Machine-learning estimates, not calculations

crystal & space group & system & theory & result \\
\hline
rutile germania & P4_2/mnm & complex of a copper substitutional on germanium and a sulfur substitutional on oxygen & ML-HSE06 & binding energy (Cu_Ge[0] + S_O[4+] ⇌ (Cu_Ge–S_O)[4+], positive means attraction) 4.7 eV \\
wurtzite gallium(III) nitride & - & complex of a cadmium substitutional on gallium and a zinc substitutional on gallium & surrogate HSE06 & binding energy (neutral pair from neutral constituents, positive means attraction) 0.36 eV \\
4H-silicon carbide & - & complex of a vanadium substitutional on silicon and a vanadium substitutional on silicon & estimated HSE06 & binding energy (Fermi level at the conduction band minimum, positive means attraction) -0.22 eV \\
m-hafnia & - & complex of an aluminum substitutional on hafnium and an interstitial sodium atom & surrogate HSE06 & binding energy (neutral pair from neutral constituents, positive means attraction) 5.73 eV \\
monoclinic zirconium dioxide & - & complex of an indium substitutional on zirconium and a silicon substitutional on zirconium & ML-estimated HSE06 & binding energy (In_Zr[1−] + Si_Zr[1−] ⇌ (In_Zr–Si_Zr)[2−], positive means attraction) 0.12 eV \\
alpha-Al2O3 & R-3c & Be on Al's site next to Ca on Al's site & ML-predicted HSE06 & binding energy (Be_Al[0] + Ca_Al[1−] ⇌ (Be_Al–Ca_Al)[1−], positive means attraction) 0.65 eV \\
beta-gallium(III) oxide & - & complex of a titanium substitutional on gallium and an interstitial beryllium atom & estimated HSE06 & binding energy (Fermi level in the middle of the gap, positive means attraction) -0.76 eV \\
2H-aluminum nitride & - & complex of a sodium substitutional on aluminum and an yttrium substitutional on aluminum & ML-HSE06 & binding energy (Fermi level at the valence band maximum, positive means attraction) 0.17 eV \\
cubic zinc sulphide & - & complex of a lanthanum substitutional on zinc and a nitrogen substitutional on sulfur & estimated HSE06 & binding energy (Fermi level in the middle of the gap, positive means attraction) 0.91 eV \\
hexagonal lanthana & - & complex of an arsenic substitutional on oxygen and a vacant oxygen site & estimated HSE06 & binding energy (As_O[1−] + Va_O[0] ⇌ (As_O–Va_O)[1−], positive means attraction) 0.51 eV \\
diamond cubic silicon & Fd-3m & complex of a boron substitutional and a sulfur substitutional & estimated HSE06 & binding energy (Fermi level at the valence band maximum, positive means attraction) 0.8 eV \\
2H-MoS2 & P63/mmc & interstitial Cu next to interstitial Mn & estimated HSE06 & binding energy (neutral pair from neutral constituents, positive means attraction) 0.94 eV \\